ScRe2 on Ga2AsP(110) was studied in ML-DFT-r2SCAN, where its specific interfacial energy equals 0.26 J/m2.